Surrogate-model predictions

Task: estimate the surrogate HSE06 result for one Si atom in place of a host Hf atom directly beside the W_Hf substitutional defect in polar orthorhombic HfO2 (remark: shallow levels aren't counted).
Answer: +2/+1 level, VBM-referenced 3.29 eV

Task: estimate the ML-estimated HSE06 result for the Mn_Al-Sc_Al complex in θ-Al2O3 (remark: shallow levels aren't counted).
Answer: (+1/0) level measured from the valence band maximum 1.8 eV

Task: estimate the ML-predicted HSE06 result for a complex of vanadium in an interstitial position and Bi on the C site in 4H-silicon carbide (remark: shallow levels aren't counted).
Answer: (-/0) level relative to the valence band maximum 2.88 eV

Task: estimate the ML-HSE06 result for Be on Ti's site next to La on Ti's site in rutile TiO2 (remark: shallow levels aren't counted).
Answer: energy of the +1/0 transition above the valence band top 0.34 eV

Q: What does ML-estimated HSE06 give for C in place of one O atom paired with a vacancy on the O site in MgO (Fm-3m) (remark: shallow levels aren't counted)?
A: The transition level above valence band (+4/+2) is 1.58 eV.

Q: What does estimated HSE06 give for the Cd_In-Ti_In pair in bixbyite In2O3 (remark: shallow levels aren't counted)?
A: The transition level above valence band (+2/+1) is 0.12 eV.

Task: estimate the ML-estimated HSE06 result for Ca in place of one Sn atom paired with an extra, interstitial Mn atom in rutile SnO2 (remark: shallow levels aren't counted).
Answer: transition level for +2/+1 relative to the VBM 1.05 eV

Task: estimate the ML-predicted HSE06 result for a complex of an extra, interstitial Ga atom and a Ga atom at an interstitial site in β-Ga2O3 (remark: shallow levels aren't counted).
Answer: transition level above valence band (+4/+2) 3.08 eV

Task: estimate the ML-HSE06 result for the Ta_Hf-Zn_Hf complex in HfZrO4 (Pc) (an ordered alloy) (remark: shallow levels aren't counted).
Answer: +2/+1 level, VBM-referenced 0.46 eV

Task: estimate the estimated HSE06 result for Be on Sc's site next to interstitial H in cubic Sc2O3 (remark: shallow levels aren't counted).
Answer: +2/+1 charge-state transition energy above the VBM 0.58 eV

Task: estimate the ML-predicted HSE06 result for As on O's site next to interstitial K in α-quartz SiO2 (remark: shallow levels aren't counted).
Answer: position of the 0/-2 level above the VBM 7.16 eV

Task: estimate the ML-estimated HSE06 result for the 1NN complex of an extra Cu atom between lattice sites with a vacant Mo site in bulk 2H-MoS2 (remark: shallow levels aren't counted).
Answer: -1/-2 level relative to the VBM 0.93 eV

Q: What does ML-predicted HSE06 give for a V_Hf vacancy next to a V_Hf vacancy in zircon-type HfSiO4 (remark: shallow levels aren't counted)?
A: The transition level above valence band (-4/-8) is 2.96 eV.

Q: What does ML-HSE06 give for Ge on B's site next to Sr on B's site in BN (F-43m) (remark: shallow levels aren't counted)?
A: The transition level above valence band (+2/+1) is 0.54 eV.

Task: estimate the surrogate HSE06 result for a vacancy on the O site beside Sn replacing a Ge atom in rutile GeO2 (remark: shallow levels aren't counted).
Answer: transition level above valence band (+2/0) 2.17 eV

Task: estimate the estimated HSE06 result for a Ge_Zn substitution next to In at a Zn site in wurtzite ZnO (P63mc) (remark: shallow levels aren't counted).
Answer: location of ε(+3/+2) above the valence band edge 1.89 eV